Output of a DFT surrogate for materials that may not exist (not calculations).

compound, space group, theory, vibrational free energy at 50 K [meV/atom]
PTa2O7F, Cmmm, ML-r2SCAN, 81.5
AgInSe2 (silver indium selenide), P-4m2, ML-r2SCAN+rVV10, 20.1
KRbSiF6, P-1, ML-r2SCAN, 57.4
CsAsS2, P21/c, ML-r2SCAN+rVV10, 27.3
MgZn2O3, Imm2, ML-r2SCAN, 64.5
SrCa2Zn2Ni4O9, P-1, ML-r2SCAN, 56.7
MgCrLaS4, R3, ML-r2SCAN, 39.5
Cs2AlAg2RhF12, P1, ML-r2SCAN, 45.5
CaBe2N2, P-3m1, ML-r2SCAN, 95.4
SnGeSe2, Pmn21, ML-r2SCAN+rVV10, 20.5
RbPrSiSe4, P21, ML-r2SCAN+rVV10, 27.3
Na6CdI8, Fm-3m, ML-r2SCAN+rVV10, 15.0
BaYbHf2Te4, Cmcm, ML-r2SCAN, 17.0
Cs2CdSiSe3S, Cm, ML-r2SCAN+rVV10, 25.8
HgAl4P4Se, P4/mnc, ML-r2SCAN, 48.6
La2ZnMnO6, P21/c, ML-r2SCAN+U, 58.6
FeSbO4 (iron antimonate), P21/c, ML-r2SCAN+U, 73.2
Zn3Bi2F8, P21/c, ML-r2SCAN+rVV10, 37.9
SrMn(AsO4)2, P-3, ML-r2SCAN+U, 74.4
Ba2Fe2OS2F2, I4/mmm, ML-r2SCAN, 35.4
K6Sc2TeI2O16, I4/mmm, ML-r2SCAN, 59.8
o-zirconium ruthenium phosphide, -, ML-r2SCAN, 40.5
AlTa3Te6, Pnma, ML-r2SCAN+rVV10, 25.9
Ag2Mg2TeO6, C2/m, ML-r2SCAN, 66.4
AuRuO3, Cmcm, ML-r2SCAN, 65.3
Lu6SeO12, P-3, ML-r2SCAN, 63.4
NaNiP3O9, R3, ML-r2SCAN+U, 95.5
Mg4Ag7GeTe7, Pc, ML-r2SCAN, 19.1
TlVTeO6, Cc, ML-r2SCAN+U, 68.3
Sr2MgCo4Cl4O6, Imma, ML-r2SCAN+U, 49.7
Sc3Cu2Zn7, R-3m, ML-r2SCAN, 27.9
MnGa, P4/mmm, ML-r2SCAN, 31.5